This document contains no calculations or measurements, only machine-learned estimates of what each named method would give. Some random noise has been added.

According to ML-predicted HSE06, the pairwise binding energy for Pd at a site normally held by Si and Pd substituting for Si side by side in Si (remark: all defects neutral) equals 0.4 eV.
Entry for the nearest-neighbour configuration of B on the Ge sublattice and a single Cu atom replacing Si in SiGe, ordered as zinc blende (the real alloy is random): ML-predicted HSE06 association energy (energy released on pairing, with all species neutral) = 0.4 eV.
The ML-predicted HSE06 number for the defect binding energy (pair and separate parts all uncharged, positive means bound) of the nearest-neighbour pair of Zn on the Ge sublattice and interstitial W in germanium is about 1.70 eV.
Applied to interstitial Cu bound to a dopant-vacancy complex of composition Mg4V in Si (Fd-3m), ML-predicted HSE06 gives the interstitial binding energy (relative to the existing neutral cluster and a distant neutral interstitial, positive if bound) as 2.3 eV.
ML-predicted HSE06 predicts the neutral complex binding energy for SiGe (F-43m) with a single O interstitial sitting right next to In on the Ge sublattice to be 0.43 eV.
Here the binding energy (cost of moving the two defects far apart, all species neutral) for germanium containing the Zn-on-Ge substitution and Cr at a site normally held by Ge as nearest neighbours is given by ML-predicted HSE06 as about 0.2 eV.
For reference, the ML-predicted HSE06 defect-pair binding energy (all species neutral, positive for attraction) for silicon containing Al at a site normally held by Si and one Nb atom in an interstitial position as nearest neighbours is about 1.9 eV.
ML-predicted HSE06 | a single S interstitial trapped by a dopant-vacancy complex of composition Be4V in germanium (remark: all defects neutral) | interstitial-to-cluster binding energy | about 5.99 eV
As for a single Ni interstitial adjacent to Ni at a site normally held by Si in silicon, the binding energy (drop in energy from two distant neutral defects to one neutral pair) with ML-predicted HSE06 comes out at about 1.73 eV.
For Cl at an interstitial site added to a complex of one vacancy and one Si on adjoining lattice sites in Ge, ML-predicted HSE06 gives the sequential binding energy (energy with which the preformed neutral cluster holds one further neutral interstitial) as 2.9 eV.
The ML-predicted HSE06 defect-defect binding energy for silicon with W at a site normally held by Si sitting right next to a single Co interstitial (remark: all defects neutral) is about 1.8 eV.
Note that the ML-predicted HSE06 binding energy (neutral pair relative to its separate neutral parts, positive if bound) for an interstitial Co atom with the Pt-on-Ge substitution as its nearest neighbour in SiGe, ordered as zinc blende (the real alloy is random) is 1.5 eV.
If ML-predicted HSE06 is used for Ge with a single Cu interstitial sitting right next to an extra Cu atom between lattice sites, the resulting pair stabilization energy (energy saved by combining two neutral defects into a neutral complex) is about 0.0 eV.
We report the ML-predicted HSE06 neutral-state binding energy for an interstitial Zr atom immediately neighbouring one Ru atom in an interstitial position in silicon as 1.0 eV.
Based on ML-predicted HSE06, the trapping energy (energy released when the neutral cluster binds one more neutral interstitial) for the Li interstitial bound to a vacancy decorated with one Ge on adjacent substitutional sites in silicon is estimated at 1.80 eV.
For germanium with one C atom in place of a host Ge atom sitting right next to Zr at an interstitial site, the association energy (energy released on pairing, with all species neutral) at the ML-predicted HSE06 level of theory is 1.1 eV.
Entry for a vacancy left by a missing Si atom and Cr at an interstitial site in adjacent positions in the SiGe (F-43m) lattice (remark: all defects neutral): ML-predicted HSE06 pairwise binding energy = 2.5 eV.
ML-predicted HSE06 predicts the pairwise binding energy for the nearest-neighbour configuration of Ni at a site normally held by Si and one S atom in place of a host Ge atom in SiGe, ordered as zinc blende (the real alloy is random) (remark: all defects neutral) to be 2.3 eV.
